| formula | space group | case | method | remark | result |
|---|---|---|---|---|---|
| Y3ScC2S2 | P3m1 | - | ML-r²SCAN | - | energy distance from the lowest conduction band to the next 0.77 eV |
| AgAlGe2O6 | C2/c | - | ML-r²SCAN | - | valence-band separation E_v1 − E_v2 0.037 eV |
| Mg9Ga2Ag6 | #193 | - | ML-r²SCAN | - | reflectance R(λ_dip) 76.9 % |
| a-(Ti0.35Zr0.34Hf0.31)O2 | - | - | ML-r2SCAN+rVV10 | a learned potential made the glass | average cation coordination number 6.24 |
| Ga3Rh2Te | P4/mmm | - | ML-r²SCAN | - | resistivity × MFP, worst axis 29.7 ×10⁻¹⁶ Ω m² |
| BaSc2NiO5 | #62 | - | ML-r2SCAN+U | - | compressional wave velocity 6.84 km/s |
| U3Be2Si7 | #65 | - | ML-r²SCAN | - | resistivity × MFP, worst axis 56 ×10⁻¹⁶ Ω m² |
| CuMn4GaSe8 | R3m | - | ML-r²SCAN | - | zero-point vibrational energy (ZPVE) 27.1 meV per atom |
| BaY2Se2 | #12 | - | ML-r²SCAN | - | volume 32.3 A^3/atom |
| K3Ra3GaB3RuO12 | P1 | - | ML-r²SCAN | - | D_calc 5.47 g/cm^3 |
| C12H10ScIAs4 | #2 | - | ML-r2SCAN+rVV10 shifted to the HSE06 gap | - | ideal PCE at 0.5 μm absorber thickness (direct transitions only) 5.1 % |
| BaSmSeFeTe6 | #4 | - | ML-r2SCAN+U | 4f moments left out | energy change from FM to the most stable non-FM ordering -48 meV per magnetic atom |
| BaCu2P2S6 | #2 | - | ML-r²SCAN | - | valence-band separation E_v1 − E_v2 0.109 eV |
| PtAg2 | #64 | - | ML-r²SCAN | - | zero-point vibrational energy (ZPVE) 21.1 meV per atom |
| ZnSc2CrO6 | #14 | neutral oxygen vacancy | ML-r2SCAN+U | - | change in net spin moment caused by a single vacancy 1.966 μB |
| Sr4NiTc2O12 | #166 | - | ML-r2SCAN+U | - | m_dh* 6.6 mₑ |